YSc3Se6 (space group P21/m, #11), magnesium dopant on an yttrium site, in the growth limit that most favours this defect by ML-r2SCAN with HSE06 band edges (remark: further charges may be stable) -> formation energy with the Fermi level at midgap 0.5 eV
LaY7O12 (space group C2/c, #15), chlorine dopant on an oxygen site, in the growth limit that most favours this defect by ML-r2SCAN with HSE06 band edges (remark: further charges may be stable) -> formation energy with the Fermi level at midgap 0.3 eV
YMg14Bi (space group Amm2, #38) by ML-r2SCAN -> Drude plasma frequency calculated with r2SCAN 3.9 eV
Cu2BeSnSeS3 (space group Cm, #8) by ML-HSE06+D3 -> predicted bandgap energy 1.2 eV
Mg2BeSe3 (space group Pna21, #33) by ML-r2SCAN+rVV10 -> effective mass of holes 1.2 m_0
a-Sb25Se60S15 by ML-r2SCAN+rVV10 (remark: a learned potential made the glass) -> energy of formation -0.1 eV atom⁻¹
a-As14Sb22Te64 by an ML model of a learned potential -> mass density ρm 5.9 g cm⁻³
Cd2Al2O5 (space group Ima2, #46), paired Al-on-Cd and Cd-on-Al antisites, charge: 0 by ML-r2SCAN -> defect formation energy E_form of a closely spaced antisite pair 1.3 eV
Ag2ZrS3 (space group Cc), (010) surface, from the bulk band edges by ML-HSE06 -> valence band maximum below the vacuum level 6.4 eV
Bi (space group Cmce, #64), Sb at infinite dilution by ML-r2SCAN+rVV10 -> solution energy relative to the elemental solute 0.1 eV
film of Ir3Mg on a-ZrO2, with 7 O/nm² at the interface by ML-r2SCAN (remark: a learned potential made the glass) -> unrelaxed interfacial separation energy per unit area 3.5 J m-2
interface of Al0.4375Ga0.5625As0.6875P0.3125 with In0.0625Al0.9375As0.9375P0.0625, coherently strained to (001)-oriented GaAs0.875P0.125 by ML-HSE06 + SOC (remark: this method failed a lab check) -> barrier height for electrons going from the first layer to the second layer -0.2 eV